compound; method; remark; eWF [eV]
a-SiO2 with a Ba3Ga overlayer; ML-r²SCAN; "a learned potential made the glass; this method failed a lab check"; 2.8